Surrogate-model predictions

formula, symmetry, system, method, binding energy (positive if they attract) (As_Zr(+1) + Si_Zr(0) → As_Zr–Si_Zr(+1)) [eV]
monoclinic ZrO2, P21/c, As on Zr's site next to Si on Zr's site, ML-predicted HSE06, 0.66